Q: What does ML-r²SCAN give for Fe3Te6Ir2W3 [P-6m2]?
A: The unscreened plasma frequency ω_p from the r²SCAN functional is 1.5 eV.

Q: What does ML-r²SCAN give for CaNb₂Ir₂ [#139]?
A: The Drude plasma frequency is 3.9 eV.

Task: estimate the ML-r²SCAN result for Sr₂AlZn [#11].
Answer: Drude plasma frequency 2.9 eV

Q: What does ML-r²SCAN give for Cu₂Ni₄AlP₃ [#115]?
A: The Drude plasma frequency is 4.5 eV.

Q: What does ML-r2SCAN+rVV10 give for PbIn3Cl4 [Amm2]?
A: The Drude plasma frequency is 2.5 eV.

Q: What does ML-r²SCAN give for VCoNiRh [#47]?
A: The Drude plasma frequency is 3.9 eV.

Q: What does ML-r²SCAN give for Os₄Al₇Ge [#99]?
A: The Drude plasma frequency is 2.7 eV.

Q: What does ML-r²SCAN give for YLa4Al5 [P4/mmm]?
A: The Drude plasma frequency is 3.0 eV.